Learned estimates of DFT results for real and hypothetical materials (not simulated directly)

Crystal  Space group  Case  Theory  Migration energy [eV]
Mg3P2O8  Cmce, No. 64  Mg vacancy migration, ion charge: 2, path: the easiest  ML-r2SCAN on a learned potential's paths  1.25
FrP3O8  P-3, No. 147  Fr vacancy migration, ion charge: 2, path: the easiest  ML-r2SCAN on a learned potential's paths  1.10